ClTi$_{4}$N$_{5}$ (I4/m) by ML-r2SCAN, quasi-harmonic to first order => r2SCAN-calculated average linear thermal expansivity at T = 300 K 11.7 ×10⁻⁶ K⁻¹
Co$_{2}$P (dicobalt phosphide) (I4/mcm) by ML-DFT (r2SCAN) => average linear thermal expansion coefficient at 300 K 11.5 ×10⁻⁶ K⁻¹
Mn$_{2}$PdZn$_{9}$ (C2/m) by ML-DFT (r2SCAN) => average linear thermal expansion coefficient at 300 K 19.7 ×10⁻⁶ K⁻¹
CaYAl$_{4}$IrO$_{11}$ (P$\bar{3}$1c) by ML-r2SCAN, quasi-harmonic to first order => r2SCAN-calculated average linear thermal expansivity at T = 300 K 5.7 ×10⁻⁶ K⁻¹
La$_{5}$Ga$_{2}$Sn$_{2}$BiRh (Cmcm) by ML-DFT (r2SCAN) => average linear thermal expansion coefficient at 300 K 12.0 ×10⁻⁶ K⁻¹
Mn$_{4}$Cr$_{8}$Fe$_{3}$Cu$_{3}$ (Fm$\bar{3}$m) by ML-r2SCAN, quasi-harmonic to first order => r2SCAN-calculated average linear thermal expansivity at T = 300 K 13.7 ×10⁻⁶ K⁻¹
Ta$_{9}$Zn$_{4}$B$_{2}$W$_{3}$CN$_{2}$ (P3m1) by ML-r2SCAN, quasi-harmonic to first order => r2SCAN-calculated average linear thermal expansivity at T = 300 K 6.3 ×10⁻⁶ K⁻¹
Ba$_{2}$InV$_{3}$O$_{11}$ (P2$_{1}$/c) by ML-r2SCAN, quasi-harmonic to first order => r2SCAN-calculated average linear thermal expansivity at T = 300 K 10.2 ×10⁻⁶ K⁻¹
ZrPdSr (P$\bar{6}$2m) by ML-DFT (r2SCAN) => average linear thermal expansion coefficient at 300 K 13.0 ×10⁻⁶ K⁻¹
V$_{5}$Ge$_{3}$ (I4/mcm) by ML-DFT (r2SCAN) => average linear thermal expansion coefficient at 300 K 10.6 ×10⁻⁶ K⁻¹
BaO (barium oxide) (F$\bar{4}$3m) by ML-r2SCAN, quasi-harmonic to first order => r2SCAN-calculated average linear thermal expansivity at T = 300 K 4.1 ×10⁻⁶ K⁻¹
MgZn$_{2}$Te$_{3}$ (Cc) by ML-r2SCAN+rVV10, quasi-harmonic to first order => r2SCAN-calculated average linear thermal expansivity at T = 300 K 7.2 ×10⁻⁶ K⁻¹
Ba$_{2}$Pd$_{3}$ (Cmcm) by ML-DFT (r2SCAN) => average linear thermal expansion coefficient at 300 K 16.1 ×10⁻⁶ K⁻¹
HfMo$_{2}$IrO$_{8}$ (Cm) by ML-r2SCAN+U => average linear thermal expansion coefficient at 300 K 3.8 ×10⁻⁶ K⁻¹
Sr2ScGa2Ge2Pd10 (Pnma) by ML-r2SCAN, quasi-harmonic to first order => r2SCAN-calculated average linear thermal expansivity at T = 300 K 13.4 ×10⁻⁶ K⁻¹
Rb$_{2}$ScAlNiSe$_{6}$ (P4mm) by ML-DFT (r2SCAN) => average linear thermal expansion coefficient at 300 K 21.9 ×10⁻⁶ K⁻¹